Surrogate-model predictions

| formula | system | method | E_B (neutral) [eV] |
|---|---|---|---|
| zinc-blende GaAs | Be atom occupying a Ga site next to W on the Ga site | ML-estimated HSE06 | 1.3 |